Machine-learning estimates, not calculations

| formula | space group | system | method | remark | result |
|---|---|---|---|---|---|
| cubic Sc2O3 | Ia-3 | In on Sc's site next to Nb on Sc's site | ML-estimated HSE | shallow levels aren't counted | transition level above valence band (+2/+1) 3.76 eV |
| ordered Hf<sub>0.5</sub>Zr<sub>0.5</sub>O<sub>2</sub> | Pc | pair made of an As-for-O substitution and a Ti-for-Hf substitution, atomically ordered alloy | ML-predicted HSE | shallow levels aren't counted | transition level above valence band (+3/+1) 2.39 eV |
| B4 ZnO | - | pair made of a Ta-for-Zn substitution and a Zn vacancy defect | ML-predicted HSE | shallow levels aren't counted | transition level above valence band (+2/+1) 0.07 eV |
| C | Fd-3m | pair made of a P substitutional and a N interstitial defect | surrogate HSE | shallow levels aren't counted | transition level above valence band (0/-1) 5.1 eV |